# ML estimates for materials that may not exist

crystal	symmetry	case	theory	remark	ionization energy [eV]
monoclinic nickel tantalum oxide (NiTaO3)	C2/m	(010) slab	ML-r²SCAN+U+rVV10	-	5.21
ZrGeO4	I41/a	(101) surface	ML-r2SCAN	-	6.85
monoclinic AsBiS3	P21/c	(010) slab	ML-r²SCAN+rVV10	-	5.85
monoclinic strontium tantalum selenide (Sr3Ta2Se8)	C2/c	(110) slab	ML-r2SCAN	-	5.12
orthorhombic yttrium thulium scandium oxide (YTmSc2O6)	Pmc21	(010) slab	ML-r2SCAN	4f levels left out	6.02
YMgAsO	R-3m	(0001) surface	ML-r²SCAN+rVV10	-	3.47
MgGaPOF6	Ima2	(110) surface	ML-r2SCAN	-	7.35
monoclinic strontium calcium cobalt nitride (SrCaCoN2)	C2/m	(21-1) slab	ML-r2SCAN	-	2.41
orthorhombic magnesium cadmium telluride (MgCdTe2)	Pna21	(112) slab	ML-r²SCAN+rVV10	-	5.85
monoclinic magnesium cadmium arsenide (MgCdAs4)	P21/c	(21-1) slab	ML-r2SCAN	-	4.85
monoclinic lithium zirconium oxide (Li2ZrO3)	C2/c	(101) slab	ML-r2SCAN	-	5.77
orthorhombic potassium copper cadmium telluride (KCuCdTe2)	Pnma	(102) slab	ML-r²SCAN+rVV10	-	4.03
monoclinic rubidium hafnium niobium oxide (Rb2Hf3Nb2O13)	Pm	(10-1) slab	ML-r2SCAN	-	5.09
monoclinic zinc indium hafnium nitride (ZnInHfN3)	P21	(011) slab	ML-r2SCAN	-	5.10
trigonal barium protactinium niobium oxide (BaPaNbO6)	P-31c	(10-12) slab	ML-r2SCAN	-	6.44
Li2NiSnO4	I-4m2	(110) surface	ML-r2SCAN	-	5.11
orthorhombic potassium nickel selenide (K2Ni3Se4)	Fddd	(010) slab	ML-r²SCAN+rVV10	-	3.71
triclinic manganese strontium oxide (MnSr9O10)	P-1	(120) slab	ML-r2SCAN	-	2.46
monoclinic Cs2GeMgTe4	Pc	(101) slab	ML-r²SCAN+rVV10	-	4.41
tetragonal Bi2ClLuO4	P4/mmm	(001) slab	ML-r2SCAN	-	6.98
PrI2Br	Cmcm	(021) surface	ML-r²SCAN+rVV10	4f levels left out	6.66
YInTe3	Cmc21	(010) surface	ML-r²SCAN+rVV10	-	5.66
cubic AgLi3O12Ta2V2	Pn-3	(100) slab	ML-r2SCAN	-	6.13
tetragonal hafnium oxide (HfO2)	P42/mnm	(301) slab	ML-r²SCAN+rVV10	-	7.32